To the reader: each result here is what a machine-learned model estimates the named functional would give, not a calculation or measurement. Some random noise has been added.

Density functional theory with surrogate r²SCAN puts the separation energy per unit area (after relaxation, impurity kept on the side that minimizes the energy) for Pd(111) in contact with polar orthorhombic hafnia-type HfO2(110) across an interface containing chlorine at an areal density of 8.2 nm^-2 (remark: not checked against measurements) at 0.4 J/m².
The surrogate r²SCAN data give the impurity-modified work of separation for the Pb(001)/Mo2C(101) boundary decorated with boron impurities at 8.6e14 cm⁻² (remark: not checked against measurements) as 0.7 J/m².
Our surrogate r²SCAN+rVV10 estimate of the relaxed film-substrate work of separation for RuAl(110) on TaB(111) with nitrogen at a coverage of 1/3 ML trapped beneath the film (remark: this method has passed no lab check, and failed one on pairs that react) is about 3.5 J/m².
For the relaxed work of separation for MoO3(100) covered first with boron at an areal density of 4.6 nm^-2 and then with Cu(111) (remark: this method failed a lab check: a work of adhesion's change between two substrates), the surrogate r²SCAN+rVV10 value is about 1.52 J/m².
According to surrogate r²SCAN+rVV10, the interfacial work of separation for a layer of Ag(001) on a substrate of tetragonal zirconia-type ZrO2(101) with 0.73 ML of sulfur sandwiched between them (remark: this method failed a lab check: a work of adhesion's change between two substrates) equals about 0.33 J/m².
Surrogate r²SCAN+rVV10 work of separation (relaxed separated slabs minus the joined interface, per unit area, with the impurity on its preferred side) for Pt(001) deposited over boron impurities at 1.3e15 cm⁻² on WO3(010) (remark: this method failed a lab check: a work of adhesion's change between two substrates): 1.2 J/m².
The predicted relaxed separation work (lower of the values for leaving the impurity on the film or on the substrate) for an interface holding boron at 1 monolayer coverage between Al(001) and ReB2(10-10) (remark: not checked against measurements), using surrogate r²SCAN, is about 2.6 J/m².
Checked the surrogate r²SCAN+rVV10 relaxed work of adhesion for CoAl(110)/ZrSi(111) with a sheet density of 1.0e15 hydrogen atoms per cm² between film and substrate (remark: this method has passed no lab check, and failed one on pairs that react) and got 2.04 J/m².
The relaxed adhesion energy (work per area to split the interface, minimized over which surface keeps the impurity) for the Ta(110)/Ni2Si(100) interface with 6.4 atoms of oxygen per square nanometre (remark: not checked against measurements), according to surrogate r²SCAN, is 1.37 J/m².
